Formula  Space group  Case  Functional  Remark  Result
cubic Ca₃AsCl₃  Pm3̄m, no. 221  Pm-on-Ca substitution  ML-HSE06  further charges may be stable; 4f levels left out  (+/0) defect level above the top of the valence band 2.36 eV
monoclinic SiNiB₂Ir₂  P2₁/m, no. 11  neutral Ir-site vacancy, at the Ir-rich extreme  ML-r2SCAN  -  defect formation energy 2.04 eV
rhombohedral calcium titanate  R3̄, no. 148  Ca-site vacancy, growth conditions most conducive to defect formation  ML-r2SCAN with HSE06 band edges  further charges may be stable  defect formation energy E^f for a mid-gap Fermi level 1.04 eV
orthorhombic Ga₂BiO₅  Pnnm, no. 58  -  ML-r2SCAN+rVV10  -  predicted VBM–CBM gap 0.76 eV
tetragonal PaNaN₂  I4₁/amd, no. 141  interstitial H atom  ML-HSE06  further charges may be stable  (+/0) defect level above the top of the valence band 2.22 eV
hexagonal Zn₂Ba₃  P6₃/mmc, no. 194  -  ML-r2SCAN  -  shear modulus 6.5 GPa
monoclinic In₂BaO₄  P2₁/m, no. 11  Ba on the In site  ML-HSE06  further charges may be stable  (0/−) defect level above the top of the valence band 0.85 eV
tetragonal Ba₅Sb₃Br  I4/mcm, no. 140  interstitial Ba (Baᵢ) diffusion, ion charge: 2, path: the easiest  ML-r2SCAN+rVV10 on a learned potential's paths  -  diffusion energy barrier 0.23 eV
amorphous Si₂₀.₆Zr₁₆.₂O₄₂.₃N₂₀.₉  -  -  ML-r2SCAN+rVV10  a learned potential made the glass  ρ 3.98 g/cc
Re(0001)–single-layer HfSe₂ interface  -  -  ML-r2SCAN+rVV10  -  work of separation without relaxation 1.24 J/m^2
orthorhombic Y₂SrTe₄  Cmcm, no. 63  neutral Te-site vacancy, at the Te-rich extreme  ML-r2SCAN  -  defect formation energy 3.42 eV
orthorhombic ScCuPbSe₃  Cmcm, no. 63  interstitial Sc (Scᵢ) diffusion, ion charge: 2, path: the easiest  ML-r2SCAN on a learned potential's paths  -  diffusion energy barrier 1.26 eV
CaHfO3/CaSnO3 on SrTiO3(001)  -  -  an ML model of a dielectric-dependent hybrid + SOC  this method failed a lab check  conduction band step from CaHfO₃ to CaSnO₃ -2.02 eV
amorphous Zn₃₃.₈In₉.₅Mg₄.₃O₅₂.₄  -  -  ML-r2SCAN+rVV10  a learned potential made the glass  ρ 5.69 g/cc
orthorhombic SnCoPtIrAg₂Li₂  I2₁2₁2₁, no. 24  -  ML-r2SCAN  -  predicted VBM–CBM gap 0.00 eV
Mg2V2O7  C2/m  (021) surface  ML-r2SCAN  -  surface energy γ 0.73 J/m^2
orthorhombic Ca₂Sn(100)/cubic Si(111) heterostructure, coincidence cell 2  -  -  ML-r2SCAN+rVV10 with HSE06 band edges  -  valence band step from Si to Ca₂Sn 0.64 eV
amorphous Al71Zr16Si13 oxide  -  -  ML-r2SCAN+rVV10  a learned potential made the glass  ρ 3.51 g/cc
monoclinic K₅O₂Br₃  C2/m, no. 12  -  ML-r2SCAN  -  predicted VBM–CBM gap 2.11 eV
monoclinic C₆H₈CdN₁₀S₂  P2₁/c, no. 14  Cd-site vacancy  ML-r2SCAN with HSE06 band edges  further charges may be stable  (0/−) defect level above the top of the valence band 1.60 eV
BeB4C2N2  Pnma  -  ML-HSE06  -  predicted VBM–CBM gap 1.70 eV
SrRuO3  Cmcm  neutral O vacancy, O-rich  ML-r2SCAN+U  -  defect formation energy 3.91 eV
BaGaSb3  Cc  (010) surface, from the bulk band edges  ML-r2SCAN  -  valence band maximum below the vacuum level 4.02 eV
orthorhombic CuSiN₂  Pna2₁, no. 33  -  ML-r2SCAN  -  ε∞ 7.71